Approximate values from a learned model for known or invented materials (not calculations):

tetragonal Ga5Mn2Zn [P42/m, #84] by ML-r2SCAN -> universal anisotropy 0.112
rhombohedral MgRh4 [R-3m, #166] by ML-r2SCAN -> universal anisotropy 0.50
tetragonal Cu2NiTi [I4/mmm, #139] by ML-r2SCAN -> universal anisotropy 2.43
LaIrO4 [C2/c] by ML-r2SCAN -> universal anisotropy 1.13
monoclinic Ga4Ir3PdSr2 [P2/m, #10] by ML-r2SCAN -> universal anisotropy 0.29
monoclinic Cr2Ir3Ru3 [Pm, #6] by ML-r2SCAN -> universal anisotropy 0.130
Ba3CrGa2Ni4Mo3 [Pm] by ML-r2SCAN -> universal anisotropy 1.70
Ra4Te3F2 [C2/m] by ML-r2SCAN+rVV10 -> universal anisotropy 0.97
rhombohedral AlMn3N4Ti8Y4 [R-3m, #166] by ML-r2SCAN -> universal anisotropy 0.160
rhombohedral Au4Cd9 [R-3m, #166] by ML-r2SCAN -> universal anisotropy 0.55
monoclinic Fe15Ge12MgO48Sn2 [C2, #5] by ML-r2SCAN+U -> universal anisotropy 0.221
triclinic Br2H24In22O6S [P1, #1] by ML-r2SCAN+rVV10 -> universal anisotropy 1.46
La6PdC2 [P-62m] by ML-r2SCAN+rVV10 -> universal anisotropy 0.40
tetragonal F4Fr5H [I4/m, #87] by ML-r2SCAN+rVV10 -> universal anisotropy 0.63
tetragonal Ir4PtSi5 [P4/mmm, #123] by ML-r2SCAN -> universal anisotropy 0.86
monoclinic Mg3Nb2Pd2 [C2/m, #12] by ML-r2SCAN -> universal anisotropy 1.40
HfIrZn2 [Cmcm] by ML-r2SCAN -> universal anisotropy 2.25
Ag6SOF4 [C2/c] by ML-r2SCAN -> universal anisotropy 4.4
trigonal C4HfNb3 [P-3m1, #164] by ML-r2SCAN -> universal anisotropy 0.078
tetragonal CoRh4Y5 [P4/mmm, #123] by ML-r2SCAN -> universal anisotropy 0.053
Nb2MoAl [Ama2] by ML-r2SCAN -> universal anisotropy 0.35
orthorhombic BaCuPt [Imma, #74] by ML-r2SCAN -> universal anisotropy 0.53
tetragonal Cu3PdSbSe5 [P4mm, #99] by ML-r2SCAN+rVV10 -> universal anisotropy 1.02
tetragonal Al3Pt2 [I4/mmm, #139] by ML-r2SCAN -> universal anisotropy 0.40
triclinic AuHg7In32Se24 [P1, #1] by ML-r2SCAN -> universal anisotropy 1.33
orthorhombic B2Fe5W2 [Cmce, #64] by ML-r2SCAN -> universal anisotropy 0.255
cubic Ag4InLa [F-43m, #216] by ML-r2SCAN -> universal anisotropy 0.127
hexagonal Cu3Zn4 [P6/mmm, #191] by ML-r2SCAN -> universal anisotropy 0.41
tetragonal AgCdGaTe3 [I-42d, #122] by ML-r2SCAN+rVV10 -> universal anisotropy 0.90
hexagonal AsBi2Sr3 [P-62m, #189] by ML-r2SCAN+rVV10 -> universal anisotropy 0.167
tetragonal Cu2Nb3 [P4/mmm, #123] by ML-r2SCAN -> universal anisotropy 0.78
cubic MgPtRhSc [F-43m, #216] by ML-r2SCAN -> universal anisotropy 7.5